Machine-learning estimates, not calculations

Compound, Theory, Work of separation [J/m²]
Mo5Si3(100) [I4/mcm]/ScNi2(100) [Fd-3m] junction, surrogate r2SCAN+rVV10, 4.3